formula, symmetry, functional, estimated electronic band gap [eV]
Ca3Zn2GaCu, C2/m, ML-r2SCAN, 0.00